Machine-learning estimates, not calculations

At the estimated r2SCAN+rVV10 level, I41/a BaWO4(101) on P-3m1 ZrS2(0001) shows a separation work of 0.26 J m-2.
According to estimated r2SCAN+rVV10, a cubic TaN(100)/PdHg(110) junction has a separation work of 1.83 J m-2.